These calculated values have been blurred a little, so none is exact.

At the approximate r2SCAN (VASP, relaxed) level, the segregation energy from the bulk for In substituting for Si in plane 5 (site 3, 4 Si neighbors) at the a-Ti0.50Si0.50/Si interface, sample 8 is -0.13 eV.
If you need the upper bound on the migration barrier (within the (0 1 0) plane) for interstitial P diffusion in ordered ferroelectric Hf0.5Zr0.5O2 (Pc, monoclinic, q = -1), approximate DFT-r2SCAN gives 1.10 eV.
Approximate DFT-HSE06 | substitutional B on the Al, Ga or In site at the In0.5Al0.5As/In0.5Ga0.5As(001) heterointerface (1.44×10¹⁴ per cm²) | segregation energy (from the interior of In0.5Al0.5As) | about -0.06 eV
In the approximate DFT-r2SCAN description of Ir-vacancy-assisted migration of Ir-site vanadium in fcc Ir (Fm-3m, cubic), the activation energy of diffusion is about 4.2 eV.
Approximate DFT-HSE06 binding energy (positive if they attract) (between neutral defects) for the N_O–P_Si complex in ZrSiO4 (I41/amd, tetragonal): about 4.67 eV.
Here the segregation energy (from the interior of Ge) for the Ge/Si(110) heterostructure with an interfacial Ge or Si atom replaced by Be (1.59×10¹⁴ per cm²) is given by approximate DFT-HSE06 as 0.2 eV.
If you need the segregation energy from the bulk for In substituting for Si in atomic layer 1 (site 3, coordinated by 3 Ni, 2 Ge and 1 Si) in sample 3 of an amorphous Ni0.50(Si,Ge)0.50 contact on Si0.5Ge0.5, approximate r2SCAN (VASP, relaxed) gives -0.73 eV.
Modelling the In0.375Al0.4375Ga0.1875As0.5625Sb0.4375–InAs heterointerface, (110) orientation, at the in-plane lattice constant of InAs with approximate HSE06 + spin-orbit coupling, one finds that the hole barrier from the first layer into the second is about 0.32 eV.
For the binding energy (positive if they attract) (Fermi level at the valence band's top) of the Be_Ga–Li_Ga complex in hexagonal GaN (remark: the host may rearrange around Be_Ga–Li_Ga(+1)), approximate DFT-HSE06 yields about 1.6 eV.
The transition level below conduction band (+6/+5) that approximate DFT-HSE06 assigns to the N_O–Ta_Hf complex in monoclinic HfO2 (remark: N_O–Ta_Hf(+6) has rearranged away from the named sites; N_O–Ta_Hf(+6) may not be converged; the host may rearrange around N_O–Ta_Hf(+5)) is about 5.88 eV.
If you need the transition level above valence band (+4/+2) for the Va_O–Va_O complex in bixbyite In2O3, approximate DFT-r2SCAN gives about 0.9 eV.
[approximate r2SCAN+rVV10 with HSE06 band edges] The electron barrier from the lower sheet into the upper for a vertical LaOCl/ZnPS3 heterostructure of monolayers is about 1.28 eV.
In approximate DFT-r2SCAN, the migration barrier (in all three dimensions) associated with interstitial Fe diffusion in ordered zinc-blende Si0.5Ge0.5 (F-43m, cubic, q = 0, unpaired electrons: 2) (remark: The search reached its limit of time before it had tried every likely hop, so a lower path is likelier than usual) is 1.14 eV.
The table lists the approximate DFT-HSE06 binding energy (positive if they attract) (between neutral defects) for F on S's site next to Se on S's site in 2H-MoS2 (P63/mmc) (remark: F_S–Se_S(0) has its parts in two layers) as about -0.12 eV.
